Estimates, from a fitted model

Columns: ML-estimated average volume per atom [Å³]; ML-estimated Debye temperature θ_D [K]
AsCsO2 22.4 170
Sr3CoS3O2 19.72 300
PdC6H12Cl2O3 10.27 270
Ca4K2Ge8O21 13.69 430
strontium hexafluorosilicate (SrSiF6) 12.12 370
Te10Se40Au3 27.7 160
NdCa3O6H6Cl3 13.06 370
Mg3Co 18.45 400
FeInN5Cl3O5 18.79 200
PdBi4 27.9 120
Be3MnNaN3O 9.50 680
SnRbH2Ge2O5F 15.04 260
H10PdS2Cl2O4 11.86 260
Ga3NiCe 18.13 290
Fe3O2 10.60 400
Sr3N2 (space group P4/mbm) 22.9 290
Co2EuSb3 21.6 250
C5H9Cl4Hg2BrO2 14.68 160
BiSr2As2 30.0 200
Co9Mg2Gd 13.68 340
AlC2H6SnBr3 17.78 160
K2NaCuF6 14.00 370
GaH3C2O5 10.76 340
Os2Ti 15.01 360